Estimates from a network trained on simulations for materials that may not exist (not simulated directly)

formula; symmetry; case; method; remark; result
ZnBiTe(BTe3); P21/c; -; ML-r²SCAN; -; strongest infrared line's intensity 578 km/mol
Hf₂Ta₆CuMo₄Ir₃ (112) surface; P4/mmm; -; ML-r²SCAN; -; tensile surface stress averaged over directions 3.20 N/m
ordered Hf₀.₅Zr₀.₅O₂; P2₁; hydrogen interstitial defect (Hᵢ); ML-r²SCAN, against HSE06's band edges; -; defect's deepest level, from the nearer band edge 1.71 eV
B₃Hf₂₆Si₇Zr₆₄ glass; -; -; ML-r²SCAN; a learned potential made the glass; mean bond length 3.135 Å
K₂BaYSe₃Br; P2₁/m; -; ML-r²SCAN+rVV10 shifted to the HSE06 gap; -; efficiency of an ideal solar cell 0.5 μm thick by direct absorption 1.7 %
TlLaMo₂O₈; P1; 300 K; ML-r²SCAN; -; tunnelling percent of conductivity 32.2
HfMgTa₈CrIn; Cccm; -; ML-r²SCAN; -; Young's modulus 147 GPa
ordered K₁.₅Li₀.₅Se; P4̄m2; -; ML-r²SCAN + spin-orbit coupling; -; r2SCAN gap with the coupling 2.56 eV